The numbers that follow are not calculations or measurements: all are machine-learned estimates of what the specified method would give. Some random noise has been added.

For the Eb (neutral defects, energy cost of separating the pair) of the (Cr_Ge + H_i) complex in zinc-blende GeSi (F-43m, #216, ordered alloy), estimated HSE06 yields about 2.33 eV.
In the estimated r²SCAN description of an interstitial C atom at the interface of TiPt3 on Si(111) (remark: an idealized interface), the best-site segregation energy (interface minus semiconductor interior) is -3.5 eV.
For the Sr5Ge3 (relaxed from COD 8101451)/Ge(110) heterointerface hosting Al on the Ge sublattice (remark: an idealized interface), estimated r²SCAN gives the bulk-to-interface transfer energy (dopant energy at the best interface site minus that in the semiconductor) as -0.42 eV.
Estimated r²SCAN dopant segregation energy for interstitial Fe placed at the a-Al2Ti2O7-on-Si(001) interface (remark: an idealized interface; a learned potential made the glass): about 0.10 eV.
In this work, the interfacial work of separation for the CoAl(110)/rutile-structured TiO2(101) stack with 6.0 atoms of Mg per square nanometre between the layers (remark: not checked against measurements) at the estimated r²SCAN level is 1.67 J/m2.
Note on Br on S's site next to Ti on Mo's site in 2H-MoS2 (P63/mmc): binding energy (positive if they attract) (between neutral defects) with estimated HSE06 is about 1.5 eV.
The estimated HSE06 functional places the binding energy (positive if they attract) (between neutral defects) for the Re-Ge pair (Re(Si)–Ge(Si)) in elemental silicon at -0.1 eV.
The value we adopt for the estimated r²SCAN relaxed work of separation of an interface holding 0.50 ML of B between Pt(111) and rutile-structured TiO2(110) (remark: not checked against measurements) is 2.14 J/m2.
For a pair made of interstitial hydrogen and a scandium substitutional on titanium in tetragonal STO, the binding energy (positive if they attract) (between neutral defects) expected from estimated HSE06 is about 3.18 eV.
We consider substitutional N on the Si site at the SiGe3(001) face beneath a layer of a-Dy0.6Hf0.4O1.7 (remark: an idealized interface; a learned potential made the glass), for which the estimated r²SCAN interface segregation energy (referenced to the dopant inside the semiconductor, negative if the best interface site attracts it) is about -3.0 eV.
For Mo(110) bonded to LaOCl(001) with an amount of O equivalent to 0.75 ML in between (remark: not checked against measurements), the relaxed work of adhesion expected from estimated r²SCAN is about 0.2 J/m2.
